Q: What does ML-r2SCAN give for Hf15Cu6Bi5P6 [I4/mcm]?
A: The unscreened Drude plasma frequency ħω_p is 2.33 eV.